## TaRhMnO₆ (P4₂nm)
ML-HSE06 results
estimated bandgap energy: 1.87 eV

## Sn₄Rh₃ (C2/m)
ML-HSE06 results
estimated bandgap energy: 0.00 eV

## TaMg₂Ag₃O₆ (C2/m)
ML-HSE06 results
estimated bandgap energy: 2.94 eV

## Li₃RbF₉ (P6/mmm)
ML-HSE06 results
estimated bandgap energy: 1.01 eV

## Zn2AsPSe6 (I4/m)
ML-G0W0 with spin-orbit coupling results
estimated bandgap energy: 2.06 eV

## Mg₂BaP₂ (I4/mmm)
ML-DD-r2SCANH with spin-orbit coupling results
estimated bandgap energy: 1.62 eV

## La₂CoSi₂Ag (Immm)
ML-HSE06 results
estimated bandgap energy: 0.00 eV

## RhInGa (F-43m)
ML-HSE06 results
estimated bandgap energy: 0.00 eV

## YBa₂HO₃ (P4/nmm)
ML-HSE06 results
estimated bandgap energy: 4.53 eV

## CuMgAuSnTe4 (I-4)
ML-HSE06+D3 results
estimated bandgap energy: 0.57 eV

## lithium hexafluoroaurate (R-3)
ML-GW (G0W0 from r2SCAN) results
estimated bandgap energy: 5.97 eV

## pyrochlore neodymium tin oxide
an ML model of an optimally tuned hybrid results
remark: 4f levels left out
estimated bandgap energy: 5.24 eV

## KCa2P5 (Cmc21)
ML-HSE06 results
estimated bandgap energy: 1.50 eV

## Ra₆Na₂Si₄O₁₅ (P1)
ML-HSE06 results
estimated bandgap energy: 5.39 eV

## AgCu₂Al₇La₇F₄₇ (P4₂/nmc)
ML-HSE06 results
estimated bandgap energy: 4.37 eV

## YCsGeS₄ (Pnma)
ML-HSE06 results
estimated bandgap energy: 3.33 eV